Estimates for ideal, clean interfaces

Task: estimate the ML-r²SCAN+rVV10 result for the Ru(10-10)/Ra(110) interface.
Answer: interfacial work of separation 2.4 J/m²

Q: What does ML-r²SCAN+rVV10 give for the PtSb(10-10)/PbS(100) interface (remark: this method failed a lab check: work of separation)?
A: The interfacial work of separation is 0.6 J/m².

Task: estimate the ML-r²SCAN+rVV10 result for the LaRh(001)/BiInO3(010) interface (remark: this method failed a lab check: work of separation).
Answer: interfacial work of separation 2.2 J/m²

Q: What does ML-r²SCAN+rVV10 give for the LaMg(111)/CaMg2Bi2(10-11) interface (remark: this method failed a lab check: work of separation)?
A: The interfacial work of separation is 1.2 J/m².

Task: estimate the ML-r²SCAN+rVV10 result for the Fe2B(211)/Bi2O2Se(103) interface (remark: this method failed a lab check: work of separation).
Answer: interfacial work of separation 1.6 J/m²

Task: estimate the ML-r²SCAN+rVV10 result for a Pb(001) coating on CuAl2-structured Ta2Si(112) (remark: this method has passed no lab check, and failed one on pairs that react).
Answer: interfacial work of separation 1.8 J/m²

Q: What does ML-r²SCAN+rVV10 give for Pnma LaAsTe(001) on C2/m BaBiO3(010)?
A: The interfacial work of separation is 1.8 J/m².

Task: estimate the ML-r²SCAN+rVV10 result for the CaAg(001)/SnSb2Te4(0001) interface (remark: this method failed a lab check: work of separation).
Answer: interfacial work of separation 1.6 J/m²

Task: estimate the ML-r²SCAN+rVV10 result for the LaGa2(10-11)/ScSi(010) interface.
Answer: interfacial work of separation 1.9 J/m²

Task: estimate the ML-r²SCAN+rVV10 result for I4/mmm NbPd3(001) on Pm-3m HoTl(111).
Answer: interfacial work of separation 3.2 J/m²

Task: estimate the ML-r²SCAN+rVV10 result for Pm-3n Nb3Sn(110) on Fd-3m Ca2Ta2O7(110) (remark: this method failed a lab check: work of separation).
Answer: interfacial work of separation 1.4 J/m²

Task: estimate the ML-r²SCAN+rVV10 result for the PdCoO2(0001)/Ag3Sn(001) interface.
Answer: interfacial work of separation 3.3 J/m²

Task: estimate the ML-r²SCAN+rVV10 result for the LaCd(110)/CrB(010) interface.
Answer: interfacial work of separation 2.9 J/m²

Task: estimate the ML-r²SCAN+rVV10 result for the Sr3GaN3(0001)/Cs2TeBr6(111) interface.
Answer: interfacial work of separation 0.6 J/m²

Task: estimate the ML-r²SCAN+rVV10 result for the Ca(100)/CaF2(111) interface (remark: this method failed a lab check: work of separation).
Answer: interfacial work of separation 0.6 J/m²

Task: estimate the ML-r²SCAN+rVV10 result for the TiGe2(111)/Ti2GaN(0001) interface.
Answer: interfacial work of separation 3.8 J/m²

Task: estimate the ML-r²SCAN+rVV10 result for the NdMg2(111)/B6P(0001) interface (remark: this method failed a lab check: work of separation).
Answer: interfacial work of separation 3.3 J/m²

Task: estimate the ML-r²SCAN+rVV10 result for the ScAl3(110)/NdB6(111) interface.
Answer: interfacial work of separation 1.8 J/m²

Q: What does ML-r²SCAN+rVV10 give for the NaI(110)/PdS(110) interface?
A: The interfacial work of separation is 0.4 J/m².

Q: What does ML-r²SCAN+rVV10 give for the In(001)/BP(100) interface (remark: this method failed a lab check: work of separation)?
A: The interfacial work of separation is 2 J/m².

Q: What does ML-r²SCAN+rVV10 give for a Pb(111) coating on Al-terminated 211 MAX-structured Nb2AlC(0001) (remark: this method has passed no lab check, and failed one on pairs that react)?
A: The interfacial work of separation is 1.6 J/m².

Q: What does ML-r²SCAN+rVV10 give for a Zn(0001) coating on TiSi2(010) (C54 type) (remark: this method has passed no lab check, and failed one on pairs that react)?
A: The interfacial work of separation is 2 J/m².

Task: estimate the ML-r²SCAN+rVV10 result for the YPd3(100)/ScAl3(100) interface.
Answer: interfacial work of separation 5.2 J/m²

Q: What does ML-r²SCAN+rVV10 give for Cmcm ScGe(010) on Pm-3m TiIr3(110)?
A: The interfacial work of separation is 4.6 J/m².